Output of a DFT surrogate for materials that may not exist (not calculations)

formula & space group & theory & V-number \\
\hline
Ba$_{3}$ScN$_{3}$ & Pnma & ML-r2SCAN shifted to the HSE06 gap & 8 \\
CsMo$_{2}$Br$_{6}$Cl & I4$_{1}$/amd & ML-r2SCAN+U+rVV10 shifted to the HSE06 gap & 12 \\
K$_{3}$NaAs$_{2}$O$_{7}$ & C222$_{1}$ & ML-r2SCAN shifted to the HSE06 gap & 54 \\
Ac$_{2}$W$_{3}$O$_{12}$ & Pbcn & ML-r2SCAN shifted to the HSE06 gap & 38 \\